- Ge1 Si1 Ti1 (space group P-62m, #189): ML-r²SCAN Drude plasma energy ħΩ_p 3.8 eV
- amorphous Al92Si8 oxynitride with 20% N: ML-r²SCAN+rVV10 (remark: a learned potential made the glass) per-atom formation energy -2.8 eV/atom
- In–Si–Ga–O glass (28.8 at.% In, 5.4 at.% Si, 4.7 at.% Ga and 61.1 at.% O): ML-r²SCAN (remark: a learned potential made the glass) static dielectric constant 14
- amorphous Si57Y28La8Ta7 oxide: ML-HSE06 (remark: a learned potential made the glass) predicted band gap Eg including band-tail states 5.6 eV
- Ca2 O8 Si2 Ti1 (space group P4bm, #100), V_O⁰, O-rich: ML-r²SCAN formation enthalpy 5.7 eV
- Pm-3m SrHg(110) on P42/nmc Nb4O5(100): ML-r²SCAN+rVV10 (remark: this method failed a lab check) work of separation W_sep 2.1 J m⁻²
- Ni1 O6 Sr3 Zr1 (space group Pnma, #62), at 300 K: ML-r²SCAN+U isotopically pure lattice thermal conductivity 4 W/(m K)
- Nb3In4Cu2F24 (space group Pnnm): ML-r²SCAN predicted bandgap energy 0.0 eV